Estimates, from a fitted model

# ML-estimated coefficient of thermal conductivity [W/(m K)]; ML-estimated atomic volume [Å³]
pyrochlore Dy2Zr2O7 1.92 13.15
La4Ti4WO17 1.74 12.63
cubic CuFe1.3Sn0.7S4 (Fd-3m) 1.96 18.42
Se0.8Pt0.2 3.49 22.2
C0.95O0.05Br4 1.10 31.3
Ga1 Na1 O8 S2 3.00 11.87
Bi1 Co1 S1 3.30 18.26
P3 Se9 Y2 2.17 26.0